Estimates for ideal, clean interfaces

estimated r2SCAN+rVV10 predicts that TaC(100) [Fm-3m] on KInTe2(211) [I4/mcm] (remark: this method failed a lab check: work of separation) has a work of separation per unit area of 0.71 J m-2. estimated r2SCAN+rVV10 gives Ti5Si4(001) [P41212] on BaH2(001) [Pnma] (remark: this method failed a lab check: work of separation) a work of separation per unit area of 1.5 J m-2. estimated r2SCAN+rVV10 gives Ag2F(10-10) [P-3m1] on Zr3O(10-11) [R-3c] a work of separation per unit area of 3.74 J m-2. estimated r2SCAN+rVV10 gives LaPd3(100) [Pm-3m] on Cu2GeTe3(010) [Imm2] a work of separation per unit area of 1.82 J m-2.